Machine-learning estimates, not calculations

Mo (110)/IrO₂ (100) / estimated r²SCAN+rVV10 (remark: this method has passed no lab check, and failed one on pairs that react) / work of separation: 4.62 J/m²
Fm-3m ZrN(100) on P63/mmc Hf(10-11) / estimated r²SCAN+rVV10 / work of separation: 3.2 J/m²
R-3m Bi2Te2S(0001) on Fm-3m SrS(100) / estimated r²SCAN+rVV10 / work of separation: 0.34 J/m²
Ni (111) grown on RbSmO₂ (10-14) / estimated r²SCAN+rVV10 (remark: this method failed a lab check: work of separation) / work of separation: 1.12 J/m²
I41/amd GdVO4(110) on Pmc21 AlGaN2(110) [wurtzite (10-10)] / estimated r²SCAN+rVV10 / work of separation: 1.46 J/m²
Sb₂Te₃ (0001) grown on ZnTe (110) / estimated r²SCAN+rVV10 / work of separation: 0.19 J/m²
R-3m Sr3V2O8(0001) on P63mc BeO(0001)B / estimated r²SCAN+rVV10 / work of separation: 2.04 J/m²
Hf (0001)/N-terminated Ta₂N (−12−11) / estimated r²SCAN+rVV10 (remark: this method has passed no lab check, and failed one on pairs that react) / work of separation: 4.89 J/m²
RuB₂ (001) grown on CaTiO₃ (010) / estimated r²SCAN+rVV10 (remark: this method failed a lab check: work of separation) / work of separation: 1.92 J/m²
AlAs (110) grown on RbNdSe₂ (10-11) / estimated r²SCAN+rVV10 / work of separation: 0.37 J/m²
W₂C (010) grown on YMg (110) / estimated r²SCAN+rVV10 / work of separation: 3.79 J/m²
TiN (100) grown on tetragonal HfO₂ (100) / estimated r²SCAN+rVV10 (remark: this method failed a lab check: work of separation) / work of separation: 1.56 J/m²